KLiNbOF5 [P4/nmm] / ML-DFT (r2SCAN) / ε∞: 2.15
C8H8O5 [P-1], (001) surface / ML-r2SCAN+rVV10 / VBM depth below vacuum: 5.88 eV
iodine in tungsten at 600 K / ML-DFT (r2SCAN) / free energy of grain boundary segregation: -2.36 eV
orthorhombic CeNiSnH [Pnma, no. 62], vacancy-mediated H self-diffusion, path: the easiest / ML-r2SCAN on a learned potential's paths / diffusion barrier: 0.82 eV
orthorhombic LaRu2C2 [Fddd, no. 70] / ML-DFT (r2SCAN) / estimated E_gap: 0.00 eV
monoclinic Sc2Ge4Pd9Ru9 [P21, no. 4] / ML-DFT (r2SCAN) / estimated E_gap: 0.00 eV
α2-Ti3Al(10-10)/tetragonal FeF2(110) interface / ML-r2SCAN+rVV10 with HSE06 band edges (remark: this method failed a lab check) / n-SBH: 2.03 eV
rhombohedral Ti2SnN [R3m, no. 160], neutral N monovacancy, N-rich / ML-DFT (r2SCAN) / ΔEf: 3.95 eV
orthorhombic Ag4B6W3S4O32 [C222, no. 21] / ML-DFT (r2SCAN) / ΔHf: -1.77 eV per atom
Nb3As2Te5 [I-43m], Te vacancy / ML-hybrid DFT (HSE06) (remark: further charges may be stable) / transition level ε(−/0) measured from the VBM: 0.75 eV
orthorhombic Ni6Co5As [Immm, no. 71] / ML-DFT (r2SCAN) / estimated E_gap: 0.00 eV
tetragonal zirconium(IV) fluoride [I4/mmm, no. 139] / ML-r2SCAN and r2SCAN+rVV10 / ε∞: 2.62